Machine-learning estimates for possibly hypothetical materials (not first-principles results).

- LaNbO4 (P3121), neutral La vacancy, La-rich: ML-r2SCAN defect formation energy 14.86 eV
- LaBiO4 (P21/c), neutral La vacancy, La-rich: ML-r2SCAN defect formation energy 13.96 eV